According to ML-r²SCAN with HSE06 band edges, an O vacancy in triclinic CaY<sub>2</sub>Si<sub>2</sub>O<sub>7</sub>F<sub>2</sub> (P-1, triclinic) (growth conditions giving the lowest defect formation energy) (remark: further charges may be stable) has an E<sub>form</sub> (E<sub>F</sub> at midgap) of 1.13 eV.

At the ML-r²SCAN+rVV10 with HSE06 band edges level, a La substitutional on Hg in tetragonal Hg<sub>4</sub>BeSe<sub>5</sub> (I-4, tetragonal) (growth conditions giving the lowest defect formation energy) (remark: further charges may be stable) shows an E<sub>form</sub> (E<sub>F</sub> at midgap) of 0.92 eV.

At the ML-r²SCAN+rVV10 with HSE06 band edges level, Te on Se's site in Cd2TeSe (P3m1) (in the growth that favours it most) (remark: further charges may be stable) shows an E<sub>form</sub> (E<sub>F</sub> at midgap) of -0.07 eV.

At the ML-r²SCAN+rVV10 with HSE06 band edges level, a vanadium substitutional on Zr in monoclinic ZrSnF<sub>6</sub> (P2/c, monoclinic) (growth conditions giving the lowest defect formation energy) (remark: further charges may be stable) shows an E<sub>form</sub> (E<sub>F</sub> at midgap) of 0.39 eV.